## Ta₆Cd₂₃P (Fm3̄m, No. 225), neutral Cd monovacancy (VCd), Cd-rich
ML-r2SCAN meta-GGA results
E_f: 0.61 eV

## AlB2-type YSi₂(101̄0)/HgTe(100) [Fm3̄m] stack
ML-r2SCAN+rVV10 with HSE06 band edges results
remark: this method failed a lab check
n-type SBH: 0.01 eV

## NiZn on an InAlAs₂(110) substrate
ML-r2SCAN meta-GGA results
interfacial energy: 0.92 J/m^2

## SrThNb2O8 (I-4), Si on Nb's site
ML-DD-RSH-CAM results
remark: further charges may be stable
(-/0) acceptor level above the valence band: 2.21 eV

## AgAl3 (P-4m2)
ML-r2SCAN meta-GGA results
bulk modulus K: 93 GPa

## CsZnF3 (P63/mmc)
ML-r2SCAN meta-GGA results
effective hole mass: 7.1 m0

## Pt₆Si₅ (Pnma, No. 62)
ML-r2SCAN meta-GGA results
bulk modulus K: 197 GPa

## BaBiBS₄ (C2/m, No. 12), antisite Ba on the Bi sublattice (BaBi), in the growth that favours it most
ML-r2SCAN with HSE06 band edges results
remark: further charges may be stable
E_form (EF at midgap): 0.28 eV